# Predictions of a model fitted to DFT for materials that may not exist

[ML-PBEsol+SOC] Mg8Zn in I4/mmm: ρ(300 K) = 6.7 micro-ohm cm
[ML-DFT (PBEsol)] Rh3Sc2Ge in Cmmm: ρ(300 K) = 25.0 micro-ohm cm
[ML-DFT (r2SCAN)] TaYC2 in #62: ρ(300 K) = 48 micro-ohm cm
[ML-DFT (r2SCAN)] Sc5Sn10Te18 in Pbam: ρ(300 K) = 186 micro-ohm cm
[ML-DFT (r2SCAN)] Ag24Cu2Ga in #9: ρ(300 K) = 3.77 micro-ohm cm
[ML-DFT (r2SCAN)] Sr7Ta3 in P63mc: ρ(300 K) = 127 micro-ohm cm
[ML-DFT (PBEsol)] ScNi2Ge in P63/mmc: ρ(300 K) = 16.6 micro-ohm cm
[ML-DFT (r2SCAN)] AlTm2C in #160: ρ(300 K) = 49 micro-ohm cm
[ML-DFT (PBEsol)] InSiSnTeSe2 in #164: ρ(300 K) = 65 micro-ohm cm
[ML-DFT (r2SCAN)] V15OsB16 in Pmm2: ρ(300 K) = 19.1 micro-ohm cm
[ML-DFT (r2SCAN)] Ba2MgAl7 in C222: ρ(300 K) = 29.6 micro-ohm cm
[ML-DFT (PBEsol)] TiAl2B6 in #191: ρ(300 K) = 7.7 micro-ohm cm
[ML-DFT (r2SCAN)] SnFeSr in #122: ρ(300 K) = 106 micro-ohm cm
[ML-PBEsol+SOC] YPd2Si2 in I4/mmm: ρ(300 K) = 14.7 micro-ohm cm
[ML-DFT (r2SCAN)] Al2CoSiIrAu in #62: ρ(300 K) = 21.5 micro-ohm cm
[ML-DFT (r2SCAN)] Y11Si12Ni2Pd9Pt4 in I4/mmm: ρ(300 K) = 51 micro-ohm cm
[ML-PBEsol+SOC] Cu2RbTe3 in #20: ρ(300 K) = 70 micro-ohm cm
[ML-DFT (r2SCAN)] Mn2CuIrDy in #129: ρ(300 K) = 60 micro-ohm cm
[ML-DFT (r2SCAN)] PrAgAsP in P21/m: ρ(300 K) = 41.9 micro-ohm cm
[ML-PBEsol+SOC] HfBa2O3 in #71: ρ(300 K) = 40.1 micro-ohm cm
[ML-PBEsol+SOC] LaLi3 in Pm-3m: ρ(300 K) = 55 micro-ohm cm
[ML-DFT (PBEsol)] Pm3Se2S2 in #12: ρ(300 K) = 38.4 micro-ohm cm
[ML-DFT (PBEsol)] KRbNbSiO6 in R3m: ρ(300 K) = 70 micro-ohm cm
[ML-DFT (r2SCAN)] TbSiGeO2 in #194: ρ(300 K) = 24.3 micro-ohm cm
[ML-DFT (PBEsol)] InAu5Te in #123: ρ(300 K) = 19.1 micro-ohm cm
[ML-DFT (r2SCAN)] AlHg3S4 in #121: ρ(300 K) = 90 micro-ohm cm
[ML-DFT (r2SCAN)] HoTe2 in P6/mmm: ρ(300 K) = 40.3 micro-ohm cm
[ML-DFT (r2SCAN)] SnCo4Mn6Zr5Ge12 in #2: ρ(300 K) = 133 micro-ohm cm
[ML-DFT (r2SCAN)] PbLa3N in #28: ρ(300 K) = 105 micro-ohm cm
[ML-DFT (PBEsol)] Al8Cu9Rh in #166: ρ(300 K) = 9.8 micro-ohm cm
[ML-PBEsol+SOC] Ba3Co in #10: ρ(300 K) = 83 micro-ohm cm
[ML-DFT (PBEsol)] SrInSi in #187: ρ(300 K) = 73 micro-ohm cm